These calculated values have been blurred a little, so none is exact

approximate HSE06 run on α-Al₂O₃, defect pair of Al-site Ge and Al-site Ca finished: association energy (Fermi energy at mid-gap, energy released on pairing) = 0.92 eV
approximate HSE06 run on monoclinic HfO2 (P21/c), N on O's site next to Si on Hf's site finished: association energy (N_O•• + Si_Hf× -> (N_O–Si_Hf)••, energy released on pairing) = 1.84 eV